{"compound": "Li2CaCuSn2Rh", "space_group": "P-62m", "method": "ML-r2SCAN meta-GGA", "wavelength (dip in reflectance) [nm]": 462}
{"compound": "RhPdBi2 intermetallic", "space_group": "P4/nmm", "method": "ML-r2SCAN+rVV10", "wavelength (dip in reflectance) [nm]": 472}
{"compound": "ZrNbSi2", "space_group": "Pmn21", "method": "ML-r2SCAN meta-GGA", "wavelength (dip in reflectance) [nm]": 447}
{"compound": "Hf2Ga intermetallic", "space_group": "P6_3/mmc", "method": "ML-r2SCAN meta-GGA", "wavelength (dip in reflectance) [nm]": 593}
{"compound": "Y3Cu4Sn4 intermetallic", "space_group": "Immm", "method": "ML-r2SCAN meta-GGA", "wavelength (dip in reflectance) [nm]": 590}
{"compound": "GaSn3Bi3Te10", "space_group": "Fdd2", "method": "ML-r2SCAN+rVV10", "wavelength (dip in reflectance) [nm]": 517}
{"compound": "calcium cadmium silicide (Ca4Cd3Si)", "space_group": "P4/mmm", "method": "ML-r2SCAN meta-GGA", "wavelength (dip in reflectance) [nm]": 520}
{"compound": "ZrTi3Ni2 intermetallic", "space_group": "C2/m", "method": "ML-r2SCAN meta-GGA", "wavelength (dip in reflectance) [nm]": 447}
{"compound": "Sm4YRh intermetallic", "space_group": "F-43m", "method": "ML-r2SCAN meta-GGA", "wavelength (dip in reflectance) [nm]": 661}
{"compound": "Mg5PtCu4", "space_group": "P4/mmm", "method": "ML-r2SCAN meta-GGA", "wavelength (dip in reflectance) [nm]": 651}
{"compound": "SrRuGa4 intermetallic", "space_group": "Pmma", "method": "ML-r2SCAN meta-GGA", "wavelength (dip in reflectance) [nm]": 608}
{"compound": "Nb3Ag5 intermetallic", "space_group": "P-1", "method": "ML-r2SCAN meta-GGA", "wavelength (dip in reflectance) [nm]": 460}